Estimates from a network trained on simulations for real and hypothetical materials (not simulated directly):

1. Rh5As [C2/m], (023) face: ML-DFT (r2SCAN) E_vac − EF 4.94 eV
2. Ni4GeB [Pnma], (100) surface: ML-DFT (r2SCAN) E_vac − EF 4.67 eV
3. Er4CuAs3 [Cmmm], (201) face: ML-r2SCAN+rVV10 E_vac − EF 3.61 eV
4. Ca2ZrO3 [P4/mmm], (102) face: ML-DFT (r2SCAN) E_vac − EF 2.70 eV